Throughout this document, values are a machine-learned model's estimates of what the named functional would produce, not calculations or measurements. Some random noise has been added.

Method: ML-predicted HSE06; property: vacancy-dopant cluster binding energy (amount by which the neutral cluster lies below all its isolated neutral parts); structure: a vacancy with two N and two Ge on neighbouring lattice sites in Si; value: 5.81 eV.
We report the ML-predicted HSE06 binding energy for substitutional O and interstitial Co in adjacent positions in the germanium lattice (remark: all defects neutral) as 1.9 eV.
Result for one Zr atom in place of a host Ge atom and the Sr-on-Si substitution in adjacent positions in the SiGe (F-43m) lattice, ML-predicted HSE06 level, binding energy (drop in energy from two distant neutral defects to one neutral pair): about 2.5 eV.
With the ML-predicted HSE06 functional, the interstitial trapping energy for a vacancy whose nearest neighbours include two In in silicon with an extra Pt atom between lattice sites attached (remark: all defects neutral) works out to 2.62 eV.
The ML-predicted HSE06 prediction for the pair binding strength (energy by which the neutral pair lies below its separate neutral constituents) of the Co-on-Si substitution and interstitial Ag on neighbouring sites in silicon is 2.0 eV.
The ML-predicted HSE06 result for the pair binding energy (energy of the isolated neutral defects minus that of the neutral pair) of the first-neighbour pair formed by a single Nb atom replacing Si and the Co_i defect in Si is 1.5 eV.
The entry for Si with Fe at a site normally held by Si sitting right next to Li at a site normally held by Si records the ML-predicted HSE06 neutral complex binding energy as about 1.60 eV.
For one Ba atom in place of a host Si atom next to one Co atom in place of a host Ge atom in SiGe, ordered as zinc blende (the real alloy is random) (remark: all defects neutral), the binding energy expected from ML-predicted HSE06 is about 2.1 eV.
[ML-predicted HSE06] The binding energy (energy released when two neutral defects form a neutral pair) for Ca on the Ge sublattice in the first coordination shell of a single Au interstitial in Ge (Fd-3m) is 2.63 eV.
